Estimated by a model fitted to DFT

C on Zr's site next to interstitial O in monoclinic ZrO2 [P21/c] was studied in ML-estimated HSE06, where its complex binding energy (isolated defects minus complex) for C$_{Zr}$[0] + O$_{i}$[0] → (C$_{Zr}$–O$_{i}$)[0] equals 0.8 eV.